Estimates, from a fitted model

Columns: ML-estimated volume per atom [Å³]; ML-estimated formation enthalpy [eV/atom]
Ca2DyPaO6: 14.4, -3.70
AgU (Pm$\bar{3}$m, no. 221): 22, 0.10
LiUHSO7: 13.1, -2.23
AsLiOTh: 17.8, -2.36
P$_2$Th: 21, -1.24
O4Ni3U4: 14.4, -2.02
S$_5$SrTh$_2$: 24, -2.34
B$_2$Rh$_3$U: 13.0, -0.61